# Neural-network predictions for known or invented materials (not calculations)

compound	space group	case	method	result
BiCuBaF7	C2/c	Cu_Bi + Bi_Cu antisite pair, charge: 0	ML-r²SCAN	swap energy ΔE_swap for two nearby atoms 1.2 eV
CoCr3C4	Immm	(001) surface plane	an ML model of the study of adsorption in HSE06 (starting from r²SCAN+rVV10's structures)	S adsorption energy (HSE06) -1.7 eV